# ML estimates for real and hypothetical materials

(001)-oriented Ra3NbAs3O surface (space group Pnma, #62) by ML-r²SCAN+rVV10 -> ionisation energy 3.2 eV
(20-1)-oriented FrCu2ICl2 surface (space group P21/m, #11) by ML-r²SCAN+rVV10 -> ionisation energy 4.3 eV
(10-11)-oriented WTe2 surface (space group R-3m, #166) by ML-r²SCAN+rVV10 -> ionisation energy 4.8 eV
(0001)-oriented Mg2SF2 surface (space group P-3m1, #164) by ML-r2SCAN -> ionisation energy 5.7 eV
(31-1)-oriented CaCd3O4 surface (space group C2/m, #12) by ML-r2SCAN -> ionisation energy 4.7 eV
(100)-oriented Ca4As2Te surface (space group I-42d, #122) by ML-r²SCAN+rVV10 -> ionisation energy 4.3 eV
(101)-oriented Y(NH3)Br3 surface (space group P-1, #2) by ML-r2SCAN -> ionisation energy 7.1 eV
Na2Y2(PO4)2(SO4) (space group P21, #4), (100) facet by ML-r2SCAN -> ionisation energy 6.8 eV
(001)-oriented PdScF5 surface (space group C2/c, #15) by ML-r2SCAN -> ionisation energy 7.4 eV
Mg3(BO3)2 (space group R-3c), (0001) surface by ML-r2SCAN -> ionisation energy 6.0 eV
(010)-oriented Ca2MgWN4 surface (space group Pmn21, #31) by ML-PBEsol -> ionisation energy 3.3 eV
(01-12)-oriented RbK2Ag3As2 surface (space group R-3m, #166) by ML-r²SCAN+rVV10 -> ionisation energy 2.8 eV
(110)-oriented Sr3CaZn2O6 surface (space group P-1, #2) by ML-r2SCAN -> ionisation energy 4.0 eV
(110)-oriented trirutile NiTa2O6 surface by ML-r2SCAN -> ionisation energy 7.2 eV
(021)-oriented Pr5As2O10Cl surface (space group C2/m, #12) by ML-r2SCAN (remark: 4f levels left out) -> ionisation energy 5.3 eV
(11-1)-oriented C2H7N7O surface (space group P21/c, #14) by ML-r²SCAN+U+rVV10 -> ionisation energy 6.4 eV
(001)-oriented PbSc2Te4 surface (space group P2/m, #10) by ML-r2SCAN -> ionisation energy 4.2 eV
(001)-oriented K7ZrAg7Mo6S15 surface (space group Pnma, #62) by ML-r²SCAN+rVV10 -> ionisation energy 3.2 eV
(001)-oriented Ca4PS2Br surface (space group P2/m, #10) by ML-r2SCAN -> ionisation energy 4.4 eV
(210)-oriented NSF3 surface (space group Pa-3, #205) by ML-r²SCAN+rVV10 -> ionisation energy 8.9 eV
(0001)-oriented YSb3Te6 surface (space group R-3m, #166) by ML-r²SCAN+rVV10 -> ionisation energy 5.5 eV
(100)-oriented Li2HgGeSe2S2 surface (space group C2, #5) by ML-r²SCAN+rVV10 -> ionisation energy 5.7 eV
(31-1)-oriented Ta2Zn2Sn2HgO10 surface (space group C2/m, #12) by ML-r2SCAN -> ionisation energy 5.9 eV
(10-10)-oriented NiIrO3 surface (space group P-3c1, #165) by ML-r²SCAN+U -> ionisation energy 5.2 eV
(0001)-oriented FrMg(CO3)F surface (space group P-62m, #189) by ML-r2SCAN -> ionisation energy 4.8 eV
(411)-oriented CeNbO4 surface (space group I41/amd, #141) by ML-r2SCAN -> ionisation energy 3.6 eV
(110)-oriented PbSn4Te5 surface (space group I4/mmm, #139) by ML-r²SCAN+rVV10 -> ionisation energy 4.3 eV
(10-1)-oriented NF3·HF surface (space group P-1, #2) by ML-r²SCAN+rVV10 -> ionisation energy 9.6 eV
(001)-oriented Ag2BeSnS4 surface (space group I-42m, #121) by ML-r²SCAN+rVV10 -> ionisation energy 5.0 eV
(011)-oriented NaLiTi3O7 surface (space group Fmmm, #69) by ML-r2SCAN -> ionisation energy 6.5 eV
In2SrTiO6 (space group P21/c), (010) surface by ML-r²SCAN+U -> ionisation energy 6.1 eV
(31-1)-oriented HgBe4I10 surface (space group P1, #1) by ML-r²SCAN+rVV10 -> ionisation energy 6.4 eV